Estimates, from a fitted model

# ML-estimated atomic volume Ω [Å³]; ML-estimated Debye temperature [kelvin]
Cu₂Cr₂PHSe₁₀ | 22.1 197
KLaFeMo₂O₉ | 14.83 329
TlGaBr4 | 33.9 115
Na₂Cu₃H₆S₃O₁₆ | 10.07 408
SrTi₂H₂O₆ | 10.85 458
La₆N₃ClO₄ | 18.58 304
GdAs₃ (#194) | 21.8 252
Ca₂ZrNb₄GeO₁₆ | 11.98 464
Cd₃Nb₂S₉ | 22.4 235
NaGaSe₂ | 24.2 207
MnSrZnSO₆ | 12.84 390
SiBi₂S₅ | 23.6 218
Nd2NaRuS6 | 20.8 278
VCuH₇C₂S₃O₈ | 10.92 333
CsZrP₂S₈ | 26.9 203
Yb₂CdNi₂ | 19.66 213
CaBeSi₂AgO₆F | 11.97 504
Ni₂GeZrN₄ | 10.61 551
ScNi₂I | 18.26 230
Pb₃Bi₂(SBr₄)₂ (#12) | 30.1 128
Li₂Mg₂NiH₆ | 9.30 606
PbCd₆Se₁₀ | 26.8 176
Ag₂AsO₃F | 14.12 184
EuSi₂Os₂ | 17.39 283